* ScAu₂Zn₄(100) surface [P4₂/mnm]: an ML model of the study of adsorption in HSE06+D4 (starting from r2SCAN's structures) adsorption energy of oxygen from HSE06 with the D4 dispersion correction -1.51 eV
* TiAlGa₂(111) surface [P4/mmm]: ML-RPBE adsorption energy of atomic hydrogen at the GGA-RPBE level 0.04 eV
* Zr6HgTe2 [P-62m], (10-10) surface: ML-BEEF-vdW, on RPBE's structures BEEF-vdW hydrogen adsorption energy E_ads -1.15 eV
* NpZnAl(115) surface [Amm2]: an ML model of the study of adsorption in HSE06 (starting from r2SCAN's structures) HSE06-calculated oxygen adsorption energy ΔE_O -2.23 eV
* MnCoIr2 [Cmcm], (010) surface: ML-BEEF-vdW, on RPBE's structures BEEF-vdW hydrogen adsorption energy E_ads -0.43 eV
* Pt3Ag2 [Ibam], (010) surface: ML-RPBE adsorption energy of atomic nitrogen at the GGA-RPBE level 1.49 eV
* Na4Nb2Se2O13 [Pbam], (010) surface: ML-RPBE adsorption energy of atomic hydrogen at the GGA-RPBE level -0.15 eV
* HfWMgO6 [P21], (001) surface: ML-r²SCAN *OH adsorption energy ΔE from r2SCAN 1.52 eV
* LaY₅As₆(30-1) surface [C2/m]: ML-RPBE adsorption energy of atomic nitrogen at the GGA-RPBE level 0.99 eV
* Ga₅Al₂(211) surface [P4/mbm]: ML-RPBE adsorption energy of atomic sulfur at the GGA-RPBE level -1.04 eV
* VRhRu₄(111) surface [F-43m]: ML-r²SCAN F adsorption energy (r2SCAN) -1.18 eV
* YBr5As [P4/mmm], (001) surface: ML-BEEF-vdW, on RPBE's structures E_ads of CO (BEEF-vdW) -0.19 eV
* ZrNb₃GaCu₂W(0001) surface [P6₃/mmc]: an ML model of the study of adsorption in HSE06+D4 (starting from r2SCAN's structures) adsorption energy E_ads of CO calculated using HSE06 with the D4 dispersion correction -2.83 eV
* Fe₁₄AlGe(100) surface [Pm-3m]: an ML model of the study of adsorption in HSE06 (starting from r2SCAN's structures) HSE06-calculated hydrogen adsorption energy ΔE_H -0.68 eV
* Ti₂GeAsSe₂(001) surface [Pm]: an ML model of the study of adsorption in HSE06 (starting from r2SCAN's structures) HSE06-calculated sulfur adsorption energy ΔE_S 0.26 eV
* C₅H₉GdN₂O₈(001) surface [C222₁]: ML-r²SCAN S adsorption energy (r2SCAN) 0.83 eV
* Hf₃InN(221) surface [Pm-3m]: ML-r²SCAN H adsorption energy (r2SCAN) -1.09 eV
* CeNiGe [P4/nmm], (001) surface: ML-RPBE adsorption energy of atomic nitrogen at the GGA-RPBE level -0.96 eV
* CsBiO2 [Ibam], (010) surface: ML-BEEF-vdW, on RPBE's structures BEEF-vdW nitrogen adsorption energy E_ads 2.68 eV
* NiNb₂O₆(310) surface [Pbcn]: ML-RPBE adsorption energy of atomic nitrogen at the GGA-RPBE level 2.27 eV
* Ti8Zn8W2CN [P2/m], (10-1) surface: ML-BEEF-vdW, on RPBE's structures BEEF-vdW hydrogen adsorption energy E_ads -0.86 eV
* MnFeSi(210) surface [Pnma]: ML-r²SCAN Cl adsorption energy (r2SCAN) -1.50 eV
* BaGeSe(11-20) surface [P3m1]: an ML model of the study of adsorption in HSE06+D4 (starting from r2SCAN+rVV10's structures) adsorption energy E_ads of CO calculated using HSE06 with the D4 dispersion correction -0.55 eV
* ordered In₀.₂₅Al₀.₇₅Sb(102) surface [I-42m]: ML-RPBE adsorption energy of atomic hydrogen at the GGA-RPBE level 0.60 eV
* CoNi₇Al₈(01-1) surface [P-1]: ML-BEEF-vdW, on RPBE's structures BEEF-vdW hydrogen adsorption energy E_ads -0.40 eV
* Ti₃N₂(10-17) surface [R-3m]: an ML model of the study of adsorption in HSE06 (starting from r2SCAN's structures) E_ads of CO (HSE06) -3.34 eV
* Nb₃CAs(111) surface [Cmcm]: ML-RPBE adsorption energy of atomic hydrogen at the GGA-RPBE level -0.85 eV
* ordered CuGa₀.₅In₀.₅(110) surface [Fm-3m]: ML-RPBE adsorption energy of atomic hydrogen at the GGA-RPBE level 0.17 eV
* MgNi₂InN(10-11) surface [P-3m1]: ML-RPBE adsorption energy of atomic oxygen at the GGA-RPBE level -0.14 eV
* Fe₃Ge(111) surface [Pm-3m]: an ML model of the study of adsorption in HSE06+D4 (starting from r2SCAN's structures) adsorption energy of chlorine from HSE06 with the D4 dispersion correction -1.53 eV
* TiFe₄Al₃(10-11) surface [R3]: ML-RPBE *CO adsorption energy ΔE from RPBE -1.80 eV
* Hf₅ScFe₂₄Ag₁₅W₃(110) surface [P-4]: an ML model of the study of adsorption in HSE06 (starting from r2SCAN's structures) HSE06-calculated sulfur adsorption energy ΔE_S -2.82 eV